Machine-learning estimates (not calculations)

compound & symmetry & case & functional & work function Φ [eV] \\
\hline
(101)-oriented Pt3Sr2 surface & Pnma & - & ML-r2SCAN & 2.50 \\
InAl3 & Pm-3m & (210) surface & ML-r2SCAN & 4.09 \\